All values below are estimates from a machine-learned model of what the named method would give, not calculations or measurements. Some random noise has been added.

Here the segregation energy (energy change on moving the dopant from inside the semiconductor to its most stable interface site) for carbon at an interstitial site at the buried interface of W-covered Si(110) (remark: an idealized interface) is given by ML-estimated r2SCAN meta-GGA as about -2.17 eV.
Entry for an interstitial sodium atom at the SiGe(100) face beneath a layer of Ga (remark: an idealized interface): ML-estimated r2SCAN meta-GGA interfacial segregation energy = about -2.1 eV.
Note on an interstitial vanadium atom at the plane of contact between HfGe and Si(111) (remark: an idealized interface): segregation energy with ML-estimated r2SCAN meta-GGA is -3.1 eV.
With ML-estimated r2SCAN meta-GGA, the segregation energy (final minus initial energy as the dopant leaves the semiconductor interior for the best interface site) for one nickel atom in an interstitial position in the interfacial region of a-Al2Mg2O5/Si(100) (remark: an idealized interface; a learned potential made the glass) is -0.2 eV.
The ML-estimated r2SCAN meta-GGA number for the bulk-to-interface transfer energy (dopant energy at the best interface site minus that in the semiconductor) of interstitial chromium at the interface between VGe2 and Si(100) (remark: an idealized interface) is -1.6 eV.
The predicted best-site segregation energy (interface minus semiconductor interior) for beryllium substituting for Ge at the plane of contact between Mo (bcc) and Ge(100) (remark: an idealized interface), using ML-estimated r2SCAN meta-GGA, is -1.3 eV.
What does ML-estimated r2SCAN meta-GGA give for the interfacial segregation energy of the Zr_i defect at the interface between HfGe (FeB type) and Si(110) (remark: an idealized interface)? -3.22 eV.
The segregation energy (minimum dopant energy over interface sites minus its energy within the semiconductor) for a single zinc interstitial at the interface of Si(100) with an overlayer of Lu5Si3 (remark: an idealized interface), according to ML-estimated r2SCAN meta-GGA, is about -2.16 eV.
In ML-estimated r2SCAN meta-GGA, the segregation energy per atom (most stable interface position minus a position inside the semiconductor) associated with one gold atom in an interstitial position at the boundary between Si(100) and a film of a-Hf0.6Mg0.4O1.6 (remark: an idealized interface; a learned potential made the glass) is -1.51 eV.
Question: For phosphorus substituting for Si at the interface between Ti and SiGe(100) (remark: an idealized interface), what is the segregation energy (best interface site versus semiconductor bulk, negative values favour pile-up) in ML-estimated r2SCAN meta-GGA? Answer: -1.6 eV.
Within the ML-estimated r2SCAN meta-GGA approximation, the best-site segregation energy (interface minus semiconductor interior) for the S_Si substitutional defect at the junction of Li and Si(100) (remark: an idealized interface) takes the value about -4.4 eV.
If ML-estimated r2SCAN meta-GGA is used for an interface between a-Ta0.7La0.3O2.2 and Si(100) containing the O_i defect (remark: an idealized interface; a learned potential made the glass), the resulting segregation energy (dopant energy at the best interface site minus that inside the semiconductor) is about -1.0 eV.
Turning to the Sc3Si5 (AlB2 type with ordered vacancies)/SiGe(110) heterointerface hosting an extra molybdenum atom between lattice sites (remark: an idealized interface), the ML-estimated r2SCAN meta-GGA segregation energy (best interface site versus semiconductor bulk, negative values favour pile-up) amounts to -2.4 eV.
Here the segregation energy (final minus initial energy as the dopant leaves the semiconductor interior for the best interface site) for one gallium atom in place of a host Si atom sitting between the LaSe (relaxed from COD 1539378) film and the Si(111) surface (remark: an idealized interface) is given by ML-estimated r2SCAN meta-GGA as -1.2 eV.
The predicted segregation energy per dopant atom for interstitial scandium at the plane of contact between WGe2 and Ge(111) (remark: an idealized interface), using ML-estimated r2SCAN meta-GGA, is about -1.85 eV.
In the ML-estimated r2SCAN meta-GGA description of interstitial zirconium placed at the CuAl2-on-Si(100) interface (remark: an idealized interface), the interface segregation energy (referenced to the dopant inside the semiconductor, negative if the best interface site attracts it) is -2.8 eV.
If you need the interfacial segregation energy (energy at the preferred interface site, taking the semiconductor interior as zero) for antimony on the Si sublattice sitting between the ZrPt3 (relaxed from COD 1522858) film and the Si(111) surface (remark: an idealized interface), ML-estimated r2SCAN meta-GGA gives -1.1 eV.
With exchange and correlation described by ML-estimated r2SCAN meta-GGA, the interfacial segregation energy for one tellurium atom in place of a host Si atom located at the SiGe(100)/W boundary (remark: an idealized interface) is about -1.03 eV.
